Within ML-r²SCAN, MnHf<sub>2</sub>O<sub>4</sub> in R-3m is found to have a bulk modulus K of 170 GPa.

Within ML-r²SCAN+rVV10, the (110) face of ScAu<sub>2</sub> in I4/mmm is found to have a work function φ of 4.3 eV.

Fe<sub>0.65</sub>Si<sub>0.25</sub>P<sub>0.1</sub> glass was studied in ML-r²SCAN (remark: a learned potential made the glass), where its gravimetric density equals 6.6 g cm⁻³.

Within ML-r²SCAN+rVV10, orthorhombic K<sub>2</sub>S<sub>3</sub> (010) on top of CoAs (10-10) [P-62m] (remark: this method failed a lab check) is found to have a work of interfacial separation of 1.0 J m-2.

Within ML-r²SCAN+rVV10 with HSE06 band edges, a film of 3C-Ag (111) on trigonal Sm<sub>2</sub>O<sub>2</sub>S (01-11), coincidence cell 2 (remark: this method failed a lab check; 4f levels left out) is found to have an n-type SBH of 1.5 eV.

The (10-1) face of NiSiO<sub>3</sub> in C2/c (from the bulk band edges) was studied in ML-r²SCAN, where its IP equals 7.4 eV.

Within ML-HSE06, the (100) surface of LaAlO3 in Pnma (from the bulk band edges) is found to have an IP of 7.4 eV.

MgCrO<sub>4</sub> in P3<sub>1</sub>21 was studied in ML-r²SCAN, quasi-harmonic to first order, where its r2SCAN-calculated average linear thermal expansivity at T = 300 K equals 19 ppm/K.